ScAlFe2O6 [Fddd] by ML-r2SCAN+U -> linear pressure coefficient of E$_{g}$ -3 meV/GPa
KGdW2O8 [P-3m1] by ML-DFT-r2SCAN -> linear pressure coefficient of E$_{g}$ -6 meV/GPa
MnLi$_{2}$SiS$_{4}$ [Pmn2$_{1}$] by ML-DFT-r2SCAN -> linear pressure coefficient of E$_{g}$ -33 meV/GPa
CoTeO4 [P21/c] by ML-r2SCAN+U -> linear pressure coefficient of E$_{g}$ 11 meV/GPa
BaHfF$_{6}$ [P-3m1] by ML-DFT-r2SCAN -> linear pressure coefficient of E$_{g}$ 40 meV/GPa
calcium indate (CaIn$_{2}$O$_{4}$) [Fd-3m] by ML-DFT-r2SCAN -> linear pressure coefficient of E$_{g}$ 38 meV/GPa
VCdO$_{3}$Cl [Pnma] by ML-DFT-r2SCAN -> linear pressure coefficient of E$_{g}$ -10 meV/GPa
Bi$_{2}$WO$_{10}$Te$_{2}$ [C2/c] by ML-r2SCAN+rVV10 -> linear pressure coefficient of E$_{g}$ -67 meV/GPa
Ba4Cd2S3O3 [Pmc21] by ML-r2SCAN+rVV10 -> linear pressure coefficient of E$_{g}$ 29 meV/GPa
Rh$_{4}$Pt$_{2}$NiTcO$_{12}$ [P4$_{2}$/m] by ML-r2SCAN+U -> linear pressure coefficient of E$_{g}$ 3 meV/GPa
BiSbSe$_{3}$ [R3m] by ML-r2SCAN+rVV10 -> linear pressure coefficient of E$_{g}$ -143 meV/GPa
C$_{6}$H$_{12}$MnO$_{14}$S$_{2}$ [P-1] by ML-r2SCAN+U+rVV10 -> linear pressure coefficient of E$_{g}$ -126 meV/GPa
BaMn$_{2}$O$_{10}$P$_{2}$ [Fddd] by ML-r2SCAN+U -> linear pressure coefficient of E$_{g}$ 31 meV/GPa
Cs$_{5}$GeAs$_{3}$ [Pnma] by ML-r2SCAN+rVV10 -> linear pressure coefficient of E$_{g}$ 31 meV/GPa
TcSn$_{2}$La$_{12}$SrO$_{24}$ [P-1] by ML-DFT-r2SCAN -> linear pressure coefficient of E$_{g}$ -15 meV/GPa
AgCuHgSiS4 [I-4] by ML-DFT-r2SCAN -> linear pressure coefficient of E$_{g}$ 42 meV/GPa
CaY$_{3}$O$_{13}$P$_{3}$ [Pmna] by ML-r2SCAN+U -> linear pressure coefficient of E$_{g}$ 28 meV/GPa
NbCoSrO$_{6}$ [R-3c] by ML-r2SCAN+U -> linear pressure coefficient of E$_{g}$ -6 meV/GPa
In$_{2}$Ca$_{3}$P$_{4}$ [P-1] by ML-r2SCAN+rVV10 -> linear pressure coefficient of E$_{g}$ -15 meV/GPa
MnCa$_{2}$F$_{6}$ [P4$_{2}$/mnm] by ML-r2SCAN+U -> linear pressure coefficient of E$_{g}$ -16 meV/GPa
Ca$_{4}$As$_{2}$Se [R-3m] by ML-DFT-r2SCAN -> linear pressure coefficient of E$_{g}$ -34 meV/GPa
AlSiAgPbS$_{6}$ [I-4] by ML-r2SCAN+rVV10 -> linear pressure coefficient of E$_{g}$ -13 meV/GPa
Ba3O(OH)2Cl2 [C2/m] by ML-DFT-r2SCAN -> linear pressure coefficient of E$_{g}$ 30 meV/GPa
Cu$_{2}$Y$_{2}$O$_{5}$ [P4$_{2}$/m] by ML-DFT-r2SCAN -> linear pressure coefficient of E$_{g}$ 3 meV/GPa